Output of a DFT surrogate for materials that may not exist (not simulated directly):

When orthorhombic AlMg2Bi in Cmcm is calculated with ML-r²SCAN, the plasmonic quality factor −ε_1/ε_2 at 633 nm is 0.07.

We ran ML-r²SCAN on rhombohedral ScPbS2 in R-3m and found that its plasmonic quality factor −ε_1/ε_2 at 633 nm is 0.00.